Estimates, from a fitted model

# ML-estimated band gap [electronvolts]; ML-estimated melting point [K]; ML-estimated polycrystalline bulk modulus [GPa]
MgTi₀.₈₅Zr₀.₁₅O₃: 3.8 1900 166
BiBr0.95CdI0.05O2: 2.8 1100 47.4
Na₀.₈Cu₀.₂In₃Se₅: 1.7 1100 30.7
Ir₃Cl₄Br₄: 1.8 730 25.8
Bi₀.₉₇Sn₀.₀₃Se₂: 0.77 930 34.8
CaGa₂Se₂S₂: 3.2 1200 40.5
rubidium tetrathioarsenate (Rb₃AsS₄): 3.0 910 17.4
IO: 2.5 460 14.6
VOsS₄: 0.57 1300 60
Eu2YFeTe5: 0.45 1400 40.1
Na₂AgAsO₃: 3.0 850 42.5
CaSc₂Te₄: 1.0 1600 44.6
SmTlTe₃: 0.54 1100 33.8
Ag2FeGeS4: 1.9 1100 62
MnHfN₂ [Pna2₁]: 1.7 2200 184
Sr₂CuWSe₆ [P2₁/c]: 1.0 1200 41.7
MgHg(SCO)₄: 3.2 610 15.4
La₅P₀.₁As₁.₉S₉Cl₃: 2.9 1300 47.4
Ba₃Sc₂Zn₂S₂O₅: 3.6 1700 87
In₈HgTe₁₃: 0.9 980 26.9
Sr1.99Ca0.01NiMoO6: 2.1 2000 146
Ba₀.₉Sr₀.₁Zn₂P₂: 0.71 1600 59
As0.1Mg3Sb1.9: 0.8 1300 39.6
SrAl4Si5O17: 7.6 1700 112
Eu₃Hf₈Si₂O₂₃: 3.1 2300 176
K₂Ga₂SeS₃: 3.2 1100 28.9
Na₃WCl₀.₉₅I₀.₀₅O₄ [P4/nmm]: 5.0 1100 36.1
Ba₂Si₂.₉AgGe₀.₁ [Fddd]: 0.14 1400 53
La₂MnS₁.₉₄Se₀.₀₆O₂: 2.1 1900 86
Ba2SrIn2O6: 3.1 1800 99
Nd1.9La0.1NiO4: 3.5 2100 142
Ge₀.₈₂Sn₀.₁₈O₂: 4.3 1500 224